Estimates for ideal, clean interfaces

Formula, Method, Remark, Work of separation [J/m^2]
Pm-3m NbO(100) on Fd-3m MgAl2O4(100), surrogate r2SCAN+rVV10, this method failed a lab check: work of separation, 2.35
film of tetragonal Ti5Te4 (110) on cubic titanium carbide (100), surrogate r2SCAN+rVV10, -, 0.88
interface between scandium (0001) and lanthanum aluminate (10−14), surrogate r2SCAN+rVV10, this method failed a lab check: a work of adhesion's change between two substrates, 2.56
film of cubic potassium (111) on cubic nickel disilicide (111), surrogate r2SCAN+rVV10, -, 1.09
Pna21 BeSiN2(010) on I41/a SrMoO4(101), surrogate r2SCAN+rVV10, -, 1.25
interface between copper (111) and α-silicon nitride-type silicon nitride (10−10), surrogate r2SCAN+rVV10, this method failed its lab check, 2.09
film of cubic vanadium nitride (100) on cubic NdHg (111), surrogate r2SCAN+rVV10, -, 1.77
film of monoclinic Nb6C5 (11-1) on hexagonal thulium (10-10), surrogate r2SCAN+rVV10, -, 3.75
film of tetragonal titanium hydride (101) on cubic aluminum (111), surrogate r2SCAN+rVV10, -, 1.76
F-43m CdS(110) on P-62m SrP(10-10), surrogate r2SCAN+rVV10, -, 1.01
F-43m ZnTe(100) on Pm-3m SrTiO3(100), surrogate r2SCAN+rVV10, -, 0.71
film of orthorhombic ScAlN2 (010) [wurtzite (10-10)] on silica (001) [P4_12_12], surrogate r2SCAN+rVV10, -, 2.84